ML estimates for possibly hypothetical materials (not calculations).

According to ML-r²SCAN+rVV10, SrSb$_{3}$ (No. 2) has a volume-normalized absorption cross section of a small nanosphere in water (400–700 nm) of 8.50 μm²/μm³.

At the ML-r²SCAN level, PtGaSi$_{2}$ (No. 139) shows a volume-normalized absorption cross section of a small nanosphere in water (400–700 nm) of 11.1 μm²/μm³.

According to ML-r²SCAN, Er8Hf8Zn2Cr3Mo (I4/mmm) has a volume-normalized absorption cross section of a small nanosphere in water (400–700 nm) of 16.1 μm²/μm³.

At the ML-r²SCAN level, La$_{3}$Rh$_{4}$As (No. 139) shows a volume-normalized absorption cross section of a small nanosphere in water (400–700 nm) of 13.6 μm²/μm³.

According to ML-r²SCAN+rVV10, ZrTaMnTeS$_{5}$O (No. 11) has a volume-normalized absorption cross section of a small nanosphere in water (400–700 nm) of 13.7 μm²/μm³.

At the ML-r²SCAN level, LaY$_{2}$Zn$_{4}$In$_{2}$ (No. 186) shows a volume-normalized absorption cross section of a small nanosphere in water (400–700 nm) of 15.7 μm²/μm³.

At the ML-r²SCAN level, Ca$_{3}$RhGa$_{3}$Si$_{2}$ (No. 9) shows a volume-normalized absorption cross section of a small nanosphere in water (400–700 nm) of 14.5 μm²/μm³.

According to ML-r²SCAN, W$_{2}$TiGaN (No. 123) has a volume-normalized absorption cross section of a small nanosphere in water (400–700 nm) of 12.3 μm²/μm³.